Estimated by a model fitted to DFT

formula & system & functional & result \\
\hline
3C-SiC & O substituting Si and migrating via a Si vacancy, q = 0 & ML-estimated HSE06 & migration energy 7.07 eV \\
zinc-blende CdTe & Mo_int(+1) & surrogate HSE06 & hopping barrier for long-range diffusion 0.93 eV \\